A fitted model's guesses for known or invented materials.

When Ta2WAu [P42/mmc] is calculated with ML-r²SCAN, the bulk elastic modulus is 241 GPa.